crystal, method, remark, Young's modulus of elasticity [GPa]
amorphous Sb39In35Si26 oxide, ML-r²SCAN+rVV10, a learned potential made the glass, 85
a-Co39Fe30Ta14Ni17, ML-r2SCAN meta-GGA, a learned potential made the glass; the modulus is about 15% above a fully relaxed glass's, 158